A fitted model's guesses for materials that may not exist:

ML-r²SCAN run on BiMg2O6P (Pnma), at 300 K finished: 90% thermal conductivity accumulation frequency = 285 cm⁻¹
ML-r²SCAN+rVV10 run on AgAlGeTe4 (I-4), at 300 K finished: 90% thermal conductivity accumulation frequency = 58 cm⁻¹
ML-r²SCAN run on FeIrO6W (P42nm), at 300 K finished: 90% thermal conductivity accumulation frequency = 160 cm⁻¹
ML-r²SCAN run on AgBS2 (P21), at 300 K finished: 90% thermal conductivity accumulation frequency = 185 cm⁻¹
ML-r²SCAN+rVV10 run on PaRb3Se8Y3 (R-3m), at 300 K finished: 90% thermal conductivity accumulation frequency = 105 cm⁻¹
ML-r²SCAN+U+rVV10 run on Mo3O8Pt (R-3m), at 300 K finished: 90% thermal conductivity accumulation frequency = 203 cm⁻¹
ML-r²SCAN+rVV10 run on P2SeS2 (P21/c), at 300 K finished: 90% thermal conductivity accumulation frequency = 123 cm⁻¹
ML-r²SCAN run on O17Sc2Ta5Y (Cm), at 300 K finished: 90% thermal conductivity accumulation frequency = 230 cm⁻¹
ML-r²SCAN run on Cl3F21Mn9N2 (P422), at 300 K finished: 90% thermal conductivity accumulation frequency = 144 cm⁻¹
ML-r²SCAN+U run on Mg3FeRhO6 (P-1), at 300 K finished: 90% thermal conductivity accumulation frequency = 230 cm⁻¹
ML-r²SCAN run on CrF5Na3 (Cm), at 300 K finished: 90% thermal conductivity accumulation frequency = 223 cm⁻¹
ML-r²SCAN run on K3CuSn4 (Pmmn), at 300 K finished: 90% thermal conductivity accumulation frequency = 70 cm⁻¹
ML-r²SCAN+rVV10 run on Ni6Sb6Se10Te5 (I-4), at 300 K finished: 90% thermal conductivity accumulation frequency = 76 cm⁻¹
ML-r²SCAN+rVV10 run on BaCaMgSb2 (P-1), at 300 K finished: 90% thermal conductivity accumulation frequency = 91 cm⁻¹
ML-r²SCAN run on CaO6WZr (P42nm), at 300 K finished: 90% thermal conductivity accumulation frequency = 208 cm⁻¹
ML-r²SCAN run on Ba2F2O9Ti4 (P21/c), at 300 K finished: 90% thermal conductivity accumulation frequency = 315 cm⁻¹
ML-r²SCAN run on Be2Nd2S7Si (P-421m), at 300 K finished: 90% thermal conductivity accumulation frequency = 108 cm⁻¹
ML-r²SCAN+U run on Cd2CoO4 (Fd-3m), at 300 K finished: 90% thermal conductivity accumulation frequency = 125 cm⁻¹
ML-r²SCAN run on C4K2MgO8 (Pnma), at 300 K finished: 90% thermal conductivity accumulation frequency = 139 cm⁻¹
ML-r²SCAN run on Gd2O5Sn (Pbam), at 300 K finished: 90% thermal conductivity accumulation frequency = 179 cm⁻¹
ML-r²SCAN+rVV10 run on PoTe2Zn3 (Fdd2), at 300 K finished: 90% thermal conductivity accumulation frequency = 61 cm⁻¹
ML-r²SCAN run on Ce2MnSe4 (Pc), at 300 K finished: 90% thermal conductivity accumulation frequency = 102 cm⁻¹
ML-r²SCAN+U run on Ni2O5Y2 (C2/c), at 300 K finished: 90% thermal conductivity accumulation frequency = 207 cm⁻¹
ML-r²SCAN run on HgS2Tl2 (C2/m), at 300 K finished: 90% thermal conductivity accumulation frequency = 83 cm⁻¹